Estimates, from a fitted model

Columns: ML-estimated energy gap [eV]; ML-estimated atomic volume [Å^3]
Ag3Cd2In3S8 is 1.91 24
ScMnAsO is 0.83 15.8
K$_{3}$YCl$_{6}$ is 6.50 31
Sb2S5 is 1.91 25
CsMgAs is 1.28 31
Sb$_{2}$Pb$_{3}$O$_{6}$ is 2.68 18.6
Na$_{2}$Zr$_{0.95}$Ti$_{0.05}$GeO$_{5}$ is 4.86 13.5
NaSb5S8 is 1.60 25
CsK$_{2}$Cl$_{3}$O$_{9}$ is 7.81 17.8
I4/mcm KAlTe$_{2}$ is 2.64 32
Ni0.7Mg0.3I2 is 2.22 31
Nd2SiS5 is 2.74 22
InP$_{0.9}$Sb$_{0.1}$ is 1.12 26
BaPdI3.97Cl0.03O12 is 1.96 16.6
Cs4CuSb2Cl2.4F9.6 is 2.33 23
Li$_{2}$MgGe is 0.88 16.8
Tl0.98K0.02S is 1.17 26
Al2ZnNiPt2S9 is 1.32 17.9
I-42m Cu2SrGeS3.94Te0.06 is 2.42 21
TiRb$_{0.2}$Co$_{0.8}$Sb is 0.26 19.3
LiGe$_{2}$BiO$_{6}$ is 3.62 13.0
Na$_{0.94}$K$_{0.06}$CoSb is 0.24 22
W0.95V0.05Se2 is 1.48 20
CaCd$_{1.94}$Zn$_{0.06}$P$_{2}$ is 1.57 22
Tb$_{0.9}$Fe$_{0.1}$N is 1.23 14.8
Ba2La0.25Nd0.75VO6 is 3.30 16.8
FeCoO3 is 1.49 9.5
K$_{7}$NaGe$_{4}$C$_{3}$O$_{18}$ is 5.18 15.1
RbTb2Ag3Se5 is 1.71 26
Pnma GeI$_{0.6}$Br$_{1.4}$ is 2.81 31
P2$_{1}$/c Zr(SO$_{3}$)$_{2}$ is 4.99 14.7
NaInS$_{0.2}$Se$_{1.8}$ is 2.54 24